Note: every value here is a machine-learned estimate of the named method's result; none was calculated or measured. Some random noise has been added.

Note on an interstitial Cr atom at the interface between Ti₃Ga and Si(111) (remark: an idealized interface): interfacial segregation energy with ML-predicted r2SCAN meta-GGA is about -2.52 eV.
Estimated stepwise interstitial binding energy for an extra W atom between lattice sites held at a complex of one vacancy and three Al on adjoining lattice sites in Ge (remark: all defects neutral) (ML-predicted HSE06 hybrid DFT): about 3.5 eV.
Note that the ML-predicted HSE06 hybrid DFT complex binding energy for neutral defects (isolated defects minus complex) for Y on B's site next to interstitial Ag in h-BN (P63/mmc) is about 2.0 eV.
For Cr at an interstitial site at the junction of CaGe and Si(110) (remark: an idealized interface), the dopant segregation energy (positive if the dopant prefers the semiconductor interior to every interface site) expected from ML-predicted r2SCAN meta-GGA is -1.1 eV.
For the binding energy (positive if they attract) (between neutral defects) of the vacancy-Al pair (Va$_{B}$–Al$_{B}$) in cubic boron monoarsenide, ML-predicted HSE06 hybrid DFT yields 1.3 eV.
Modelling WSe₂ monolayer containing the Ni_W substitutional defect and the V_Se defect as nearest neighbours with ML-predicted HSE06 hybrid DFT, one finds that the neutral binding energy (referenced to the two isolated neutral defects, positive if pairing is favoured) is 1.7 eV.
The work of separation after relaxation obtained with ML-predicted r2SCAN meta-GGA for the Au(111)/B-terminated W₂B(001) (CuAl2 structure) boundary decorated with a sheet density of 7.6e14 C atoms per cm² (remark: not checked against measurements) is 1.0 J/m².
At the ML-predicted HSE06 hybrid DFT level, the binding energy of the complex (energy released on pairing) for neutral pair from neutral constituents for the complex formed by Bi incorporated on the Ge sublattice and Ga incorporated on the Si sublattice in zinc blende Si0.5Ge0.5 (alloy in an ordered configuration) is 1.52 eV.
If you need the relaxed film-substrate work of separation for the V(110)/Hf-terminated SrHfO₃(101) (orthorhombic perovskite structure) interface with 6.0 atoms/nm² of Cl (remark: this method failed a lab check: a work of adhesion's change between two substrates), ML-predicted r2SCAN+rVV10 gives 0.46 J/m².
Within the ML-predicted HSE06 hybrid DFT approximation, the binding energy of the complex for neutral pair from neutral constituents (positive if bound) for a defect pair of a substitutional S dopant and a substitutional N dopant in cubic diamond (carbon) takes the value 4.1 eV.
Here the pairing energy for neutral defects (energy released on pairing) for Ti on Si's site next to interstitial Au in diamond cubic Si (Fd-3m) is given by ML-predicted HSE06 hybrid DFT as 3.3 eV.
Entry for the Li-S pair (Li_B–S_As) in cubic boron monoarsenide: ML-predicted HSE06 hybrid DFT binding energy of the complex (neutral defects, positive = bound) = about 3.23 eV.
